Machine-learning estimates, not calculations

ML-r²SCAN+rVV10 run on TmMg(100) [Pm-3m]/KBr(100) [Fm-3m] interface (remark: this method failed a lab check: work of separation) finished: work of separation = 0.37 J/m²
ML-r²SCAN+rVV10 run on P4132 Ta3Al2C(100) on Fm-3m NaH(100) (remark: this method failed a lab check: work of separation) finished: work of separation = 1.33 J/m²